Estimates for ideal, clean interfaces

formula	functional	remark	result
P-3m1 HfSe2(0001) on P42/mnm ZnF2(100)	estimated r2SCAN+rVV10	-	interface separation energy 0.2 J/m^2
TiSi$_{2}$(001) [Cmcm]/tetragonal Sr$_{2}$TiO$_{4}$(110)	estimated r2SCAN+rVV10	this method failed a lab check: work of separation	interface separation energy 1.3 J/m^2
RuAl(110) bonded to rock salt-type SrO(110)	estimated r2SCAN+rVV10	this method failed a lab check: a work of adhesion's change between two substrates	work of interfacial separation per unit area 1.5 J/m^2
Rh(001) bonded to orthorhombic perovskite-type LaInO$_{3}$(100)	estimated r2SCAN+rVV10	this method failed a lab check: a work of adhesion's change between two substrates	work of interfacial separation per unit area 2.1 J/m^2
Fm-3m Rh(110) on P-3m1 MgO2H2(0001)	estimated r2SCAN+rVV10	this method failed a lab check: work of separation	interface separation energy 0.6 J/m^2
Ba(110) bonded to BaO-terminated cubic perovskite-type BaSnO$_{3}$(001)	estimated r2SCAN+rVV10	this method failed a lab check: a work of adhesion's change between two substrates	work of interfacial separation per unit area 0.9 J/m^2
C2/c Pd5B2(201) on Pnma PbCl2(001)	estimated r2SCAN+rVV10	this method failed a lab check: work of separation	interface separation energy 0.8 J/m^2
orthorhombic BiTi$_{8}$O$_{7}$(010)/orthorhombic Ba$_{3}$P$_{4}$(010)	estimated r2SCAN+rVV10	this method failed a lab check: work of separation	interface separation energy 1.2 J/m^2
monoclinic Ga$_{2}$O$_{3}$(100)/cubic KBr(110)	estimated r2SCAN+rVV10	-	interface separation energy 0.3 J/m^2
zinc-blende ZnTe(110)/orthorhombic ThSe$_{2}$(100)	estimated r2SCAN+rVV10	-	interface separation energy 0.2 J/m^2
β-Mo$_{2}$N(001)/rhombohedral NiS(02-21)	estimated r2SCAN+rVV10	-	interface separation energy 2.5 J/m^2
rhombohedral Pd$_{20}$Te$_{7}$(11-20)/trigonal La$_{2}$O$_{3}$(0001)	estimated r2SCAN+rVV10	this method failed a lab check: work of separation	interface separation energy 0.8 J/m^2
Cmc21 Bi2GeO5(100) on F-43m ZnS(110)	estimated r2SCAN+rVV10	-	interface separation energy 0.8 J/m^2
I4/m Nb5Te4(100) on Pm-3m CsCl(110)	estimated r2SCAN+rVV10	this method failed a lab check: work of separation	interface separation energy 0.2 J/m^2
hexagonal AcCl$_{3}$(10-10)/cubic MgS(100)	estimated r2SCAN+rVV10	-	interface separation energy 0.3 J/m^2
tetragonal KInTe$_{2}$(110)/chalcopyrite CuBS$_{2}$(110)	estimated r2SCAN+rVV10	-	interface separation energy 0.3 J/m^2
MAX-phase Zr$_{2}$InN(0001)/rhombohedral KNdTe$_{2}$(10-11)	estimated r2SCAN+rVV10	this method failed a lab check: work of separation	interface separation energy 1.1 J/m^2
Zn(0001) bonded to rhenium diboride-type ReB$_{2}$(10−10)	estimated r2SCAN+rVV10	this method has passed no lab check, and failed one on pairs that react	work of interfacial separation per unit area 2.8 J/m^2
Fm-3m Ag(111) on P63/mmc NiAs(10-10)	estimated r2SCAN+rVV10	-	interface separation energy 1.6 J/m^2
1T-PtTe$_{2}$(0001)/D03 LaMg$_{3}$(111)	estimated r2SCAN+rVV10	-	interface separation energy 1.5 J/m^2
hexagonal MnAs(10-11)/wolframite InNbO$_{4}$(010)	estimated r2SCAN+rVV10	this method failed a lab check: work of separation	interface separation energy 1 J/m^2
Pb(111) on TiO2-ended SrTiO3(001) (cubic perovskite structure)	estimated r2SCAN+rVV10	this method failed a lab check: a work of adhesion's change between two substrates	work of interfacial separation per unit area 0.6 J/m^2
cubic ZrRu(100)/wurtz-stannite AgCd$_{2}$GaS$_{4}$(010)	estimated r2SCAN+rVV10	this method failed a lab check: work of separation	interface separation energy 2.2 J/m^2
P63/mmc Mg(0001) on Cmcm CaSO4(001)	estimated r2SCAN+rVV10	this method failed a lab check: work of separation	interface separation energy 0.4 J/m^2
CrB-type NiB(110)/orthorhombic BaAg$_{2}$(112)	estimated r2SCAN+rVV10	-	interface separation energy 2.2 J/m^2
RuAl(110) bonded to delafossite-type PtCoO$_{2}$(11−20)	estimated r2SCAN+rVV10	this method has passed no lab check, and failed one on pairs that react	work of interfacial separation per unit area 3 J/m^2
cubic YIr$_{2}$(111)/cubic LaMg$_{2}$(111)	estimated r2SCAN+rVV10	-	interface separation energy 3.3 J/m^2
hexagonal ScTe(10-13)/trigonal HfTe$_{2}$(0001)	estimated r2SCAN+rVV10	-	interface separation energy 0.9 J/m^2
cubic Fe(110)/rock-salt MgO(100)	estimated r2SCAN+rVV10	this method failed a lab check: work of separation	interface separation energy 0.9 J/m^2
C2/m TaTe2(20-1) on Fm-3m ZrO2(111)	estimated r2SCAN+rVV10	this method failed a lab check: work of separation	interface separation energy 0.4 J/m^2
tetragonal FePd(101)/PbFCl-type BaHBr(001)	estimated r2SCAN+rVV10	this method failed a lab check: work of separation	interface separation energy 0.6 J/m^2
tetragonal Ti$_{2}$N(111)/cubic RbCl(100)	estimated r2SCAN+rVV10	this method failed a lab check: work of separation	interface separation energy 0.6 J/m^2